Task: estimate the ML-RPBE result for a (0 0 1)-oriented surface of monoclinic Ga9Ge2TeBiAs5 (C2, no. 5).
Answer: adsorption energy of O by RPBE 0.49 eV

Q: What does ML-RPBE give for a (11-21)-oriented surface of hexagonal intermetallic Mg3NiGa3 (P-62m, no. 189)?
A: The adsorption energy of OH by RPBE is -1.15 eV.

Task: estimate the ML model of the study of adsorption in HSE06 (starting from r²SCAN's structures) result for the (100) surface of AlRh2Sn2 (P4/nmm).
Answer: adsorption energy of S by HSE06 -1.31 eV

Task: estimate the ML-RPBE result for a (0 0 1)-oriented surface of tetragonal intermetallic Sr5Ag2In (I4/mcm, no. 140).
Answer: adsorption energy of N by RPBE -0.56 eV